Estimated by a model fitted to DFT

{"compound": "monoclinic ZrO2", "space_group": "P21/c", "system": "Ba on Zr's site next to Be on Zr's site", "method": "ML-HSE06", "remark": "shallow levels aren't counted", "transition level for 0/-2 relative to the VBM [eV]": 1.48}
{"compound": "α-GaN", "system": "fluorine atom occupying a nitrogen site paired with yttrium in place of one gallium atom", "method": "ML-estimated HSE06", "fixed-charge binding energy (q = +2) [eV]": 0.51}
{"compound": "diamond cubic Si", "space_group": "Fd-3m", "system": "complex of a chlorine atom at an interstitial site and interstitial copper", "method": "ML-HSE06", "remark": "shallow levels aren't counted", "transition level above valence band (+1/0) [eV]": 0.7}
{"compound": "bulk 2H-MoS2", "system": "S vacancy paired with a Na atom at an interstitial site", "method": "ML-estimated HSE06", "binding energy for all-neutral constituents [eV]": 1.42}
{"compound": "w-AlN", "system": "single Fe atom replacing Al with an interstitial Al atom as its nearest neighbour", "method": "ML-estimated HSE06", "remark": "shallow levels aren't counted", "location of ε(+1/0) above the valence band edge [eV]": 4.28}
{"compound": "hexagonal BN", "system": "extra H atom between lattice sites directly beside a single Sr atom replacing B", "method": "ML-predicted HSE06", "pair binding energy (Sr_B(0) + H_i(+1) → Sr_B–H_i(+1)) [eV]": 2.55}
{"compound": "zinc-blende InP", "system": "Ge on interstitial sites [0]", "method": "ML-HSE06", "long-range migration barrier [eV]": 0.85}
{"compound": "HfSiO4", "space_group": "I41/amd", "system": "vanadium interstitial migration, zircon-type, q=+5", "method": "surrogate r2SCAN", "migration barrier [eV]": 1.13}
{"compound": "rutile SnO2", "system": "Al on the Sn sublattice and Ca at a site normally held by Sn on neighbouring sites", "method": "estimated HSE06", "pair binding energy at total charge +1 [eV]": 1.28}
{"compound": "TiC", "system": "Cr_Ti with a neighbouring V_Ti, rock-salt", "method": "ML-predicted r2SCAN", "migration enthalpy [eV]": 5.21}
{"compound": "ferroelectric orthorhombic HfO2", "system": "beryllium replacing a hafnium atom paired with a Ti_Hf substitution", "method": "ML-estimated HSE06", "pair binding energy (Be_Hf(-2) + Ti_Hf(-2) → Be_Hf–Ti_Hf(-4)) [eV]": -0.36}
{"compound": "zinc-blende GaP", "system": "Nb on Ga's site next to interstitial C", "method": "ML-estimated HSE06", "remark": "shallow levels aren't counted", "CBM-referenced depth of ε(0/-1) [eV]": 0.7}
{"compound": "beta-Ga2O3", "system": "nearest-neighbor pair of Zn in place of one Ga atom and Si in place of one O atom", "method": "ML-estimated HSE06", "remark": "shallow levels aren't counted", "transition level above valence band (+5/+3) [eV]": 1.78}
{"compound": "α-Al2O3", "system": "complex of Hf at a site normally held by Al and Li on the Al sublattice at nearest-neighbour separation", "method": "estimated HSE06", "complex binding energy with E_F at the conduction band's bottom [eV]": -0.42}
{"compound": "rhombohedral LaAlO3", "system": "Mg at a site normally held by Al adjacent to a single Li atom replacing La", "method": "estimated HSE06", "binding energy associated with Li_La(-2) + Mg_Al(-1) → Li_La–Mg_Al(-3) [eV]": -0.09}
{"compound": "4H-SiC", "space_group": "P63mc", "system": "interstitial Cl atom adjacent to the Li_C substitutional defect", "method": "surrogate HSE06", "pair binding energy for a Fermi level at the conduction band's bottom [eV]": 1.23}
{"compound": "cubic diamond (C)", "system": "interstitial Be next to interstitial H", "method": "ML-predicted HSE06", "binding energy (positive if they attract) (Be_i(0) + H_i(-1) → Be_i–H_i(-1)) [eV]": 1.26}
{"compound": "wurtzite BeO", "space_group": "P63mc", "system": "complex of a titanium atom occupying a beryllium site and a H_i interstitial", "method": "ML-estimated HSE06", "remark": "shallow levels aren't counted", "0/-1 thermodynamic level (from VBM) [eV]": 6.94}
{"compound": "anatase TiO2", "system": "Br_int [+3]", "method": "ML-predicted r2SCAN", "rate-limiting migration barrier [eV]": 1.27}
{"compound": "ZnS", "space_group": "F-43m", "system": "0 state of Cu_int, zinc-blende", "method": "estimated r2SCAN", "migration enthalpy [eV]": 0.39}
{"compound": "zinc-blende GaAs", "system": "Be_Ga-Hf_Ga complex", "method": "surrogate HSE06", "stabilization energy of the pair in Be_Ga(-1) + Hf_Ga(+1) → Be_Ga–Hf_Ga(0) [eV]": 0.32}
{"compound": "tetragonal SrTiO3", "system": "single K interstitial adjacent to substitutional F on the O site", "method": "ML-predicted HSE06", "charge-conserving binding energy for F_O(+1) + K_i(+1) → F_O–K_i(+2) [eV]": -0.08}
{"compound": "HfZrO4", "space_group": "Pc", "system": "Sb at a site normally held by Zr with Al at a site normally held by Zr as its nearest neighbour, an ordered alloy", "method": "estimated HSE06", "binding energy (positive if they attract) (Al_Zr(0) + Sb_Zr(+1) → Al_Zr–Sb_Zr(+1)) [eV]": 0.21}
{"compound": "bixbyite Y2O3", "system": "first-neighbour pair formed by an extra K atom between lattice sites and an extra O atom between lattice sites", "method": "ML-predicted HSE06", "remark": "shallow levels aren't counted", "thermodynamic charge transition level (+1/-1) from the valence band [eV]": 1.73}